Surrogate-model predictions

* Ca$_3$PN(110) grown on ScVO$_4$(101): surrogate r2SCAN+rVV10 ideal work of separation (W$_{sep}$) 1.78 J/m^2
* In(110) grown on monoclinic HfO$_2$(10$\bar{1}$): surrogate r2SCAN+rVV10 (remark: this method failed a lab check: work of separation) ideal work of separation (W$_{sep}$) 0.73 J/m^2
* cubic GeTe(100) grown on SnF$_4$(001): surrogate r2SCAN+rVV10 ideal work of separation (W$_{sep}$) 0.38 J/m^2
* Ag(111) grown on TbVO$_4$(110): surrogate r2SCAN+rVV10 (remark: this method failed a lab check: work of separation) ideal work of separation (W$_{sep}$) 0.69 J/m^2
* Ir(001) on top of C49-structured HfSi$_2$(111): surrogate r2SCAN+rVV10 (remark: this method has passed no lab check, and failed one on pairs that react) separation work 5.31 J/m^2
* YB$_2$(10$\bar{1}$0) grown on NiB(111): surrogate r2SCAN+rVV10 ideal work of separation (W$_{sep}$) 4.41 J/m^2
* tetragonal YSi$_2$(001) grown on Cr$_2$AlC(0001): surrogate r2SCAN+rVV10 ideal work of separation (W$_{sep}$) 4.14 J/m^2
* Fm-3m ThGe(100) on Pnma BaCeO3(001): surrogate r2SCAN+rVV10 (remark: this method failed a lab check: work of separation) ideal work of separation (W$_{sep}$) 1.49 J/m^2
* KLuS$_2$(0001) grown on TlErS$_2$(0001): surrogate r2SCAN+rVV10 ideal work of separation (W$_{sep}$) 0.82 J/m^2
* CuAu$_3$(111) grown on Pt(111): surrogate r2SCAN+rVV10 ideal work of separation (W$_{sep}$) 3.33 J/m^2
* ilmenite-type CaSnO$_3$(01$\bar{1}$2) grown on MgGeAs$_2$(100): surrogate r2SCAN+rVV10 ideal work of separation (W$_{sep}$) 1.39 J/m^2
* Ru(0001) grown on Ti$_2$N(210): surrogate r2SCAN+rVV10 ideal work of separation (W$_{sep}$) 4.72 J/m^2
* Sc$_2$C(01$\bar{1}$1) grown on LuMg(100): surrogate r2SCAN+rVV10 ideal work of separation (W$_{sep}$) 1.9 J/m^2
* PtGe$_2$(101) grown on AgLaOS(001): surrogate r2SCAN+rVV10 (remark: this method failed a lab check: work of separation) ideal work of separation (W$_{sep}$) 1.5 J/m^2
* AlAsO$_4$(10$\bar{1}$2) grown on ferroelectric orthorhombic ZrO$_2$(110): surrogate r2SCAN+rVV10 ideal work of separation (W$_{sep}$) 1.72 J/m^2
* Ni$_3$N(0001) grown on K$_2$HgO$_2$(001): surrogate r2SCAN+rVV10 (remark: this method failed a lab check: work of separation) ideal work of separation (W$_{sep}$) 0.59 J/m^2
* Rb2PtCl6(100) on a Ba2ZnSb2(010) substrate: surrogate r2SCAN+rVV10 ideal work of separation (W$_{sep}$) 0.54 J/m^2
* Sr(111) on top of rutile-structured MgF$_2$(100): surrogate r2SCAN+rVV10 (remark: this method failed a lab check: a work of adhesion's change between two substrates) separation work 0.43 J/m^2
* ZrH$_2$(101) grown on NdCd(110): surrogate r2SCAN+rVV10 ideal work of separation (W$_{sep}$) 1.85 J/m^2
* Zr(10$\bar{1}$1) grown on ThSe$_2$(101): surrogate r2SCAN+rVV10 (remark: this method failed a lab check: work of separation) ideal work of separation (W$_{sep}$) 1.88 J/m^2
* Pd(001) on top of Al-terminated 211 MAX-structured Ta$_2$AlC(0001): surrogate r2SCAN+rVV10 (remark: this method has passed no lab check, and failed one on pairs that react) separation work 5.27 J/m^2
* TiSi$_2$(111) [Fddd] grown on AlTi$_4$N$_3$(0001): surrogate r2SCAN+rVV10 ideal work of separation (W$_{sep}$) 3.95 J/m^2
* Im-3m Fe(110) on Im-3m Nb(110): surrogate r2SCAN+rVV10 ideal work of separation (W$_{sep}$) 5.04 J/m^2
* LaTe(100) grown on MgPSe$_3$(0001): surrogate r2SCAN+rVV10 (remark: this method failed a lab check: work of separation) ideal work of separation (W$_{sep}$) 1.17 J/m^2
* Re(10$\bar{1}$0) grown on SrGa$_4$(103): surrogate r2SCAN+rVV10 ideal work of separation (W$_{sep}$) 2.93 J/m^2
* Fd-3m YRh2(100) on Fd-3m Bi2Ir2O7(100): surrogate r2SCAN+rVV10 ideal work of separation (W$_{sep}$) 4.34 J/m^2
* SiTe$_2$(10$\bar{1}$0) grown on SiO$_2$(100) [P4$_1$2$_1$2]: surrogate r2SCAN+rVV10 (remark: this method failed a lab check: work of separation) ideal work of separation (W$_{sep}$) 1.86 J/m^2
* Fm-3m TiN(100) on I-4 Ni3P(100): surrogate r2SCAN+rVV10 ideal work of separation (W$_{sep}$) 2.67 J/m^2
* SrNiF$_6$(11$\bar{2}$0) grown on InGaO$_3$(10$\bar{1}$0): surrogate r2SCAN+rVV10 ideal work of separation (W$_{sep}$) 0.57 J/m^2
* I4/mcm Mo2B(101) on I-42d AgAlTe2(110): surrogate r2SCAN+rVV10 (remark: this method failed a lab check: work of separation) ideal work of separation (W$_{sep}$) 2.18 J/m^2
* NiSi(001) grown on LaSb(100): surrogate r2SCAN+rVV10 ideal work of separation (W$_{sep}$) 1.71 J/m^2
* tetragonal ZrO$_2$(101) grown on ThS$_2$(011): surrogate r2SCAN+rVV10 ideal work of separation (W$_{sep}$) 1.21 J/m^2